A machine-learned model estimated all of the following values to approximate the stated functional; they are not calculations or measurements. Some random noise has been added.

Density functional theory with ML-estimated r2SCAN+rVV10 puts the separation energy per unit area (after relaxation, impurity kept on the side that minimizes the energy) for Ta-terminated TaN(0001) (tungsten carbide structure) covered first with 8.4 atoms of Cl per square nanometre and then with K(110) (remark: this method has passed no lab check, and failed one on pairs that react) at 0.35 J m-2.
Going by ML-estimated r2SCAN+rVV10, the relaxed work of adhesion for the Pd(111)/SiO2(101) (α-cristobalite structure) stack with 8.6 Cl atoms per square nanometre between the layers (remark: this method failed a lab check: a work of adhesion's change between two substrates) should be 0.3 J m-2.
With the ML-estimated r2SCAN functional, the relaxed work of separation for Cd(0001) on B-terminated Ta2B(001) (CuAl2 type) with Cl at an areal density of 12.0 nm^-2 where the two meet (remark: not checked against measurements) works out to 0.25 J m-2.
The ML-estimated r2SCAN+rVV10 result for the interfacial work of separation of SrO-terminated SrTiO3(001) (cubic perovskite type) coated with Ag(111), with 13.2 atoms/nm² of O at the boundary (remark: this method failed a lab check: a work of adhesion's change between two substrates) is 1.2 J m-2.
Here the relaxed work of separation (cost per unit area of detaching the film, with the impurity on the more favourable face) for a film of Ag(111) on GeO2(101) (rutile structure) with H at a dose of 3.2e14 cm^-2 at the interface (remark: this method failed a lab check: a work of adhesion's change between two substrates) is given by ML-estimated r2SCAN+rVV10 as 0.9 J m-2.
ML-estimated r2SCAN+rVV10 film-substrate work of separation (including relaxation, with the impurity remaining on the surface where it is more stable) for W(110) on WSi2(110) (molybdenum disilicide type) with Mg at a dose of 1.2e15 cm^-2 where the two meet (remark: this method has passed no lab check, and failed one on pairs that react): about 3.10 J m-2.
In the case of Mo(110) deposited over 1.1e15 Al atoms per square centimetre on B-terminated TiB2(0001) (aluminium diboride type) (remark: not checked against measurements), the work of separation after relaxation from ML-estimated r2SCAN is 3.5 J m-2.
For the In(101)/Mo2N(100) (anti-anatase type) interface after the addition of N at 13.4 atoms per nm² (remark: this method has passed no lab check, and failed one on pairs that react), ML-estimated r2SCAN+rVV10 gives the relaxed work of separation (cost per unit area of detaching the film, with the impurity on the more favourable face) as about 0.4 J m-2.
The ML-estimated r2SCAN number for the relaxed work of separation of Mo-terminated SrMoO3(001) (cubic perovskite type) covered first with O impurities at 6.4e14 cm⁻² and then with In(101) (remark: not checked against measurements) is about 0.8 J m-2.
This section concerns a film of Sb(0001) on NaCl(001) (rock salt type) with 5.6 atoms of C per square nanometre at the interface (remark: not checked against measurements), whose relaxed film-substrate work of separation in ML-estimated r2SCAN is 0.1 J m-2.
Using ML-estimated r2SCAN+rVV10, we find that the work of adhesion (energy per area to part the interface into relaxed surfaces, leaving the impurity where the energy is lower) for Ag(111)/TeO2(101) (paratellurite type) with 1.0e15 atoms/cm² of Cl between film and substrate (remark: this method failed a lab check: a work of adhesion's change between two substrates) is 0.4 J m-2.
[ML-estimated r2SCAN+rVV10] The impurity-modified work of separation for an overlayer of Sn(100) on TaN(110) (rock salt structure) with Cl at a coverage of 0.50 ML at the buried interface (remark: this method has passed no lab check, and failed one on pairs that react) is 0.4 J m-2.
Note that the ML-estimated r2SCAN interfacial work of separation (both surfaces relaxed, impurity retained by the one that binds it more strongly) for Pt(111) on Al2O3(0001) (corundum structure) with B at a dose of 2.6e14 cm^-2 trapped beneath the film (remark: not checked against measurements) is 1.6 J m-2.
For a system consisting of an overlayer of Fe(110) on BaO-terminated BaTiO3(001) (cubic perovskite type) with Cl at 1/3 monolayer coverage at the buried interface (remark: this method failed a lab check: a work of adhesion's change between two substrates), the ML-estimated r2SCAN+rVV10 separation energy per unit area (after relaxation, impurity kept on the side that minimizes the energy) is 0.7 J m-2.
With the ML-estimated r2SCAN functional, the work of separation (relaxed, with the impurity staying on whichever surface gives the lower energy) for LaAlO3(11-20) (rhombohedral perovskite type) covered first with an amount of Cl equivalent to 0.44 ML and then with TiN(001) (remark: not checked against measurements) works out to 0.1 J m-2.
